# Learned estimates of DFT results for materials that may not exist

Within ML-r2SCAN+U and HSE06, Mn2CrMoO6 (#146) is found to have an ε_inf of 6.1.

Cs2NaCo(CN)6 (#14) was studied in ML-DFT (r2SCAN), where its ε_inf equals 2.4.

Within ML-r2SCAN and r2SCAN+rVV10, Tl2GeO3 (P-1) is found to have an ε_inf of 5.0.

Within ML-hybrid DFT (HSE06), Ba2ScTaO6 (#225) is found to have an ε_inf of 4.3.

Co2P3O3F4 (#216) was studied in ML-DFT (r2SCAN), where its high-frequency dielectric constant ε∞ (r2SCAN) equals 3.1.

Within ML-DFT (r2SCAN), Ca5Al2Ge2N8 (Pbcn) is found to have an ε_inf of 5.0.

Within ML-hybrid DFT (HSE06), KBeScTe3 (#63) is found to have an ε_inf of 6.7.

GaS (#166) was studied in ML-hybrid DFT (HSE06), where its ε_inf equals 5.8.

Within ML-hybrid DFT (HSE06), SrSe3Mn3CrO12 (#146) is found to have an ε_inf of 3.6.

ThAg2Te2W4Se3S6 (#14) was studied in ML-hybrid DFT (HSE06), where its ε_inf equals 10.

Within ML-hybrid DFT (HSE06), KC3ON4H (P21/c) is found to have an ε_inf of 2.7.

K4Pr2Se2S5 (#3) was studied in ML-hybrid DFT (HSE06), where its ε_inf equals 4.6.

Ba3CdGa6PdO16 (#3) was studied in ML-hybrid DFT (HSE06), where its ε_inf equals 3.7.

Within ML-DFT (r2SCAN), Rb4CeY3Te8 (#166) is found to have a high-frequency dielectric constant ε∞ (r2SCAN) of 5.4.

ureyite (NaCrSi2O6) was studied in ML-r2SCAN+U and HSE06, where its ε_inf equals 3.1.

Within ML-r2SCAN and HSE06, BaHf2CoSe4O8 (#15) is found to have an ε_inf of 4.4.